Learned estimates of DFT results for possibly hypothetical materials:

Compound	Space group	Method	Interband contribution to ε_2 at 5 eV
ScHfNiPd	F-43m, cubic	ML-DFT (r2SCAN)	12.0
VNb4Pd	P4/mmm	ML-DFT (r2SCAN)	14.7
CaFeZn2Si4	Amm2, orthorhombic	ML-DFT (r2SCAN)	10.3
Mn5Ga6	C2/m, monoclinic	ML-DFT (r2SCAN)	10.0
Y4Ir3Al	P4/mmm	ML-DFT (r2SCAN)	10.4
Ti2Pt2Cu	P4/mbm, tetragonal	ML-DFT (r2SCAN)	10.9
Mn16Al7B7IN	P21/c, monoclinic	ML-DFT (r2SCAN)	9.7
Cu4Te2OS	I-42m, tetragonal	ML-DFT (r2SCAN)	5.37
Co7Mo5	Cmmm	ML-DFT (r2SCAN)	10.5
Hf3NiMg	P21/m, monoclinic	ML-DFT (r2SCAN)	7.60
CaPdGa4	Cmcm, orthorhombic	ML-DFT (r2SCAN)	5.59
SnCrPt2	P4/mmm, tetragonal	ML-DFT (r2SCAN)	9.1
NiAuP	F-43m, cubic	ML-DFT (r2SCAN)	7.42
Tb3AlBr3	Pm-3m, cubic	ML-r2SCAN+rVV10	3.79
Nd5Y5Sb4As4O2	P-6m2, hexagonal	ML-DFT (r2SCAN)	9.0
YSc3Al2	P4/mmm, tetragonal	ML-DFT (r2SCAN)	5.82
Sc4SiTe2S	Cm	ML-r2SCAN+rVV10	8.08
Nb4C2BiAs	P-6m2	ML-DFT (r2SCAN)	12.0
ScGa6Ge4	P-6m2, hexagonal	ML-DFT (r2SCAN)	6.01
LuPd2SbAs	P4/nmm, tetragonal	ML-DFT (r2SCAN)	7.35
Ta2Nb2Sn3	R-3m, rhombohedral	ML-DFT (r2SCAN)	13.0
NiGe3	Pnma, orthorhombic	ML-DFT (r2SCAN)	10.1
Nb2Rh5Pt5	C2/m, monoclinic	ML-DFT (r2SCAN)	7.09
Si7Al2	P-3m1, trigonal	ML-DFT (r2SCAN)	13.7
LaRh4Hg6	I-42m, tetragonal	ML-DFT (r2SCAN)	6.45
PtCu2Ni2	I4/mmm	ML-DFT (r2SCAN)	5.24
YF2Sb	I4/mmm	ML-DFT (r2SCAN)	2.27
BaEu2CoS5	Immm, orthorhombic	ML-r2SCAN+U	5.03
Ba6Fe3Ag3Sb10Au	P1, triclinic	ML-r2SCAN+rVV10	7.02
Y2PtRhAl4	Amm2	ML-DFT (r2SCAN)	8.06
TiAuZn4	P6/mmm, hexagonal	ML-DFT (r2SCAN)	10.4
Ac8Sc4Cu3Ge6	P-3m1, trigonal	ML-DFT (r2SCAN)	7.57